Estimates, from a fitted model

Each compound, then its ML-estimated melting point [K]
OAl: 1923
MgAl9Ag5: 922
Na2CsAs: 871
PrK₃Br₆ [Fm3̄m]: 944
Cr₂S: 1574
Br₂Pt: 677
Ag₃LaS₃: 1316
CsN2: 688
arsenic trifluoride: 299
K4Na3CaGa3O9: 1323
ZnCl₂O₆: 466
Tl₃Se₄ [R3̄m]: 641
Au₂ScFe₂Ag₂: 1248
Ce₃SiC₄: 2071
Ba2Ca2As2Se: 1717
PtRuBr₅: 588